ML-r²SCAN gives rhombohedral Zr2Ir3Si (R-3m) an interband ε_2 at 2 eV of 22.4.

ML-r²SCAN predicts that rhombohedral ordered Ca2Mg7.5Zn1.5Ti2 (R-3m) has an interband ε_2 at 2 eV of 16.8.

ML-r²SCAN predicts that hexagonal Sr3CrN3 (P63/m) has an interband ε_2 at 2 eV of 3.80.

ML-r²SCAN predicts that SrRh2GaGe (P4/nmm) has an interband ε_2 at 2 eV of 15.2.

ML-r²SCAN gives tetragonal V3RhIr2 (P4/mmm) an interband ε_2 at 2 eV of 38.9.

ML-r²SCAN predicts that monoclinic Al3Ga3Cu4Sn7 (C2/m) has an interband ε_2 at 2 eV of 29.1.

ML-r²SCAN gives trigonal Ba4Mg6CuPd3Au5 (P3m1) an interband ε_2 at 2 eV of 10.6.

ML-r²SCAN predicts that ZrCuIn (P-62m) has an interband ε_2 at 2 eV of 21.2.